Compound	Functional	Remark	Result
a-S-Nb-B-Te (32 at.% Nb, 28 at.% B and 6 at.% Te, balance S)	ML-r²SCAN	a learned potential made the glass	static dielectric constant ε0 16.9
CaSnO3(01-12) (R-3)/Ag2BaSnSe4(010) (I222) interface	ML-r²SCAN+rVV10	this method failed a lab check	work of separation per unit area 0.67 J m⁻²